Machine-learning estimates for possibly hypothetical materials (not simulated directly).

Within ML-r2SCAN, a (0001)-oriented surface of RhCaTeO6 [P-31c] is found to have an ionization potential (IP) of 4.48 eV.
Within ML-r2SCAN, the (310) surface of BaMg2Al2N4 [P4/m] is found to have an ionization potential (IP) of 2.90 eV.
Within ML-r2SCAN, a (112)-oriented surface of VCoO4 [Cmcm] is found to have an ionization potential (IP) of 7.14 eV.
Within ML-r2SCAN, a (100)-oriented surface of ZrOSe [P213] is found to have an ionization potential (IP) of 5.83 eV.
Within ML-r2SCAN, the (100) surface of UO2(OH)2 [Cmce] is found to have an ionization potential (IP) of 7.18 eV.
Within ML-r2SCAN+rVV10, a (10-14)-oriented surface of MoY6O12 [R-3] is found to have an ionization potential (IP) of 5.52 eV.
The (10-1) surface of C18H14O2S2 [P-1] was studied in ML-r2SCAN+rVV10, where its ionization potential (IP) equals 5.03 eV.
A (110)-oriented surface of NiK2O2 [I4/mmm] was studied in ML-r2SCAN+U, where its ionization potential (IP) equals 4.74 eV.
Within ML-r2SCAN+rVV10, a (001)-oriented surface of Ag2SiS3 [P-1] is found to have an ionization potential (IP) of 5.81 eV.
A (01-18)-oriented surface of Mg2Ca2As2Se [R-3m] was studied in ML-r2SCAN, where its ionization potential (IP) equals 4.24 eV.
A (201)-oriented surface of LiGe3P3 [Pmc21] was studied in ML-r2SCAN, where its ionization potential (IP) equals 4.93 eV.
Within ML-r2SCAN+rVV10, a (01-12)-oriented surface of AlLaCaSiTe2 [R-3m] is found to have an ionization potential (IP) of 4.28 eV.
A (11-20)-oriented surface of Ni3Pt2O9H4 [P31m] was studied in ML-r2SCAN+U+rVV10, where its ionization potential (IP) equals 5.46 eV.
A (001)-oriented surface of FeMnAgO3 [P21/m] was studied in ML-r2SCAN, where its ionization potential (IP) equals 4.60 eV.
A (001)-oriented surface of AgZn2Na2KCl8 [P-1] was studied in ML-r2SCAN+rVV10, where its ionization potential (IP) equals 6.44 eV.
A (110)-oriented surface of NbZr2O2N3 [Cmcm] was studied in ML-r2SCAN, where its ionization potential (IP) equals 5.76 eV.